Rough figures, taken from calculations and perturbed at random.

For vacancy-assisted diffusion of substitutional Nb on Ni sites in fcc nickel (No. 225), the solute-vacancy binding energy (positive if they attract) at the approximate r²SCAN level of theory is 0.21 eV.
For reference, the approximate r²SCAN solute-vacancy binding energy (positive if they attract) for Si migration by the vacancy mechanism in Ti (P63/mmc, hcp, on Ti's site, paired with a vacancy of Ti) is 0.16 eV.
For vacancy-assisted diffusion of substitutional Ru on Ti sites in hcp titanium (No. 194), the solute-vacancy binding energy (positive if they attract) expected from approximate r²SCAN is about 0.24 eV.
The entry for vacancy-assisted diffusion of substitutional Pt on Al sites in fcc aluminum (No. 225) records the approximate r²SCAN solute-vacancy binding energy (positive if they attract) as 0.14 eV.
